Estimates for ideal, clean interfaces

Formula  Method  Remark  Work of separation [J/m²]
ferric oxide (01-12) (R-3c)/niobium pentoxide (100) (C2/c) junction  estimated r2SCAN+rVV10  -  2.42
tungsten mononitride (10-10) (P-6m2)/thorium tetrachloride (001) (I4<sub>1</sub>/amd) junction  estimated r2SCAN+rVV10  this method failed a lab check: work of separation  0.33
P-3m1 MgAl2C2(0001) on R-3m KErTe2(10-11)  estimated r2SCAN+rVV10  -  0.4
germanium(110) (Fd-3m)/gallium oxide (100) (C2/m) junction  estimated r2SCAN+rVV10  -  0.46
Mo<sub>2</sub>GaC(0001) (P6<sub>3</sub>/mmc)/CaGeN<sub>2</sub>(101) (I-42d) junction  estimated r2SCAN+rVV10  this method failed a lab check: work of separation  2.82
niobium diarsenide (001) (C2/m)/thallium(10-10) (P6<sub>3</sub>/mmc) junction  estimated r2SCAN+rVV10  -  1.44
zinc(0001)/dimolybdenum nitride (001) interface  estimated r2SCAN+rVV10  this method has passed no lab check, and failed one on pairs that react  2.27
SrMg(110) (Pm-3m)/potassium sulfide (110) (Fm-3m) junction  estimated r2SCAN+rVV10  this method failed a lab check: work of separation  0.53
Fm-3m Ag(111) on Fmmm Cs2P3(001)  estimated r2SCAN+rVV10  this method failed a lab check: work of separation  0.33
lanthanum(001)/anatase-type titanium dioxide (101) interface  estimated r2SCAN+rVV10  this method failed a lab check: a work of adhesion's change between two substrates  2.08
TiRe(110) (Pm-3m)/rhenium(10-10) (P6<sub>3</sub>/mmc) junction  estimated r2SCAN+rVV10  -  5.89
PtCoO<sub>2</sub>(0001) (R-3m)/LuPd(110) (Pm-3m) junction  estimated r2SCAN+rVV10  -  5.28
neodymium monotelluride (100) (Fm-3m)/lanthanum bromide (11-20) (P6<sub>3</sub>/m) junction  estimated r2SCAN+rVV10  this method failed a lab check: work of separation  0.5
boron phosphate (100) (I-4)/lithium iodide (100) (Fm-3m) junction  estimated r2SCAN+rVV10  -  0.28
tin telluride (110) (Fm-3m)/TlAsS<sub>2</sub>(001) (P2<sub>1</sub>/c) junction  estimated r2SCAN+rVV10  -  0.34
vanadium aluminum carbide (0001) (P6<sub>3</sub>/mmc)/potassium(111) (Im-3m) junction  estimated r2SCAN+rVV10  -  1.18
titanium(0001) (P6<sub>3</sub>/mmc)/CuBS<sub>2</sub>(101) (I-42d) junction  estimated r2SCAN+rVV10  this method failed a lab check: work of separation  2.99
palladium ditelluride (0001) (P-3m1)/carbon(0001) (P6<sub>3</sub>/mmc) junction  estimated r2SCAN+rVV10  -  0.35
tungsten disilicide (001) (I4/mmm)/NdHg(111) (Pm-3m) junction  estimated r2SCAN+rVV10  -  2.68
silver(111) (Fm-3m)/cadmium selenide (11-20) (P6<sub>3</sub>mc) junction  estimated r2SCAN+rVV10  this method failed a lab check: work of separation  0.83
Ce(111) on MgB2(10−11) (aluminium diboride structure)  estimated r2SCAN+rVV10  this method has passed no lab check, and failed one on pairs that react  2.86
diniobium carbide (201) (Pnma)/niobium nitride (10-10) (P-6m2) junction  estimated r2SCAN+rVV10  -  3.52
P4/mmm Sr2Nb5O9(001) on Cmcm LaRh(001)  estimated r2SCAN+rVV10  -  2
tantalum monoboride (010) (Cmcm)/dimolybdenum carbide (010) (Pbcn) junction  estimated r2SCAN+rVV10  -  5.33